At the ML-r2SCAN, quasi-harmonic to first order level, Ir5Al4Ge (#123) shows a mean linear thermal expansion coefficient at 300 K from r2SCAN of 8.7 ppm/K.
At the ML-r2SCAN, quasi-harmonic to first order level, La2Sc4Si6O21 (C2/m) shows a mean linear thermal expansion coefficient at 300 K from r2SCAN of 3.4 ppm/K.
At the ML-r2SCAN, quasi-harmonic to first order level, PaMnC2 (P4/nmm) shows a mean linear thermal expansion coefficient at 300 K from r2SCAN of 7.3 ppm/K.
According to ML-r2SCAN, quasi-harmonic to first order, Zn4Se3SO16 (C2) has a mean linear thermal expansion coefficient at 300 K from r2SCAN of 10.4 ppm/K.